Task: estimate the ML-r2SCAN meta-GGA result for rocksalt LiH.
Answer: isotope-pure κph at T = 300 K, averaged over directions (BTE, r2SCAN) 26.1 W m⁻¹ K⁻¹